Estimates, from a fitted model

Columns: ML-estimated electrical resistivity [μΩ cm]; ML-estimated elastic modulus E [GPa]; ML-estimated highest Raman-active frequency [cm⁻¹]
PrZnAl = 90 100 264
C12Mn8Pr21Sb7 = 280 102 520
YbSe2 = 160 69 193
NdSi4Ge2Au = 56 111 391
Sr3NaMn = 120 17.6 167
Mn3.3Ge0.7 = 180 163 286
Mn2CoSi = 190 285 342
MgIr3C = 64 262 610
MgAl3Ag = 16 96 330
DyH = 47 96 881
Li2BaCr2N2 = 350 95 699
Sm0.95La0.05Fe2Ru2 = 100 134 267
Ba2IrGe3 = 190 69 264
CeZn0.18In3.82Pt = 42 95 188
BaRuF = 150 67 300